ML estimates for possibly hypothetical materials (not simulated directly)

ML-r²SCAN+rVV10 gives PbSc₂ZrS₆ (C2/m, monoclinic) an electron band mass of 0.94 m0.
ML-r²SCAN+rVV10 gives RbMgScBr₆ (P2₁/c, monoclinic) an electron band mass of 15.0 m0.
ML-DFT-r2SCAN predicts that Ca2AlRuO6 (C2/m) has an electron band mass of 1.23 m0.
ML-r²SCAN+U predicts that MnTiO₄ (P2₁/c, monoclinic) has an electron band mass of 1.30 m0.
ML-DFT-r2SCAN gives ZnLaAgS₃ (C2/c, monoclinic) an electron band mass of 0.78 m0.
ML-r²SCAN+U predicts that Bi₂MnPdO₆ (R3, rhombohedral) has an electron band mass of 1.09 m0.
ML-DFT-r2SCAN predicts that Ca₂BeSeS₄ (Fmm2, orthorhombic) has an electron band mass of 0.46 m0.
ML-r²SCAN, without spin-orbit coupling, over all directions gives Hg3Ta4O12 (R3m) an electron band mass of 0.85 m0.
ML-r²SCAN+rVV10 gives AgScI₄ (C2/m, monoclinic) an electron band mass of 1.26 m0.
ML-r²SCAN+rVV10 predicts that C5H16Cl2O9P2Zn (P-1) has an electron band mass of 6.1 m0.
ML-r²SCAN+rVV10 predicts that Sr₂SnSe₅ (P2₁2₁2, orthorhombic) has an electron band mass of 0.45 m0.
ML-r²SCAN+U gives InTiO₃ (C2/m, monoclinic) an electron band mass of 1.70 m0.
ML-r²SCAN+rVV10 predicts that WF₄ (P2₁/c, monoclinic) has an electron band mass of 9.4 m0.
ML-r²SCAN+rVV10 predicts that Na3Ce2LaTe6 (C2/m) has an electron band mass of 13.6 m0.
ML-DFT-r2SCAN predicts that Cs2SiP4O13 (P-1) has an electron band mass of 0.52 m0.
ML-r²SCAN+rVV10 predicts that CsRbI₂Br (I4/mmm, tetragonal) has an electron band mass of 1.40 m0.